Surrogate-model predictions

Fm-3m LaS(100) on I4/mcm Co2B(110) was studied in ML-estimated r2SCAN+rVV10, where its work of separation equals 2.42 J/m².
Within ML-estimated r2SCAN+rVV10, A15 W(110) deposited on orthorhombic InI(010) (remark: this method failed a lab check: work of separation) is found to have a work of separation of 1.95 J/m².
P63mc Ru7B3(10-10) on Pm-3n W(100) was studied in ML-estimated r2SCAN+rVV10, where its work of separation equals 5.72 J/m².
tetragonal Ir3Si(101) deposited on zircon-type NbBO4(110) was studied in ML-estimated r2SCAN+rVV10 (remark: this method failed a lab check: work of separation), where its work of separation equals 1.84 J/m².